# Properties predicted by machine learning for possibly hypothetical materials (not calculations)

ZnAl2SiN4 (space group Pnma, No. 62) | ML-r2SCAN+rVV10 | shear modulus: 124 GPa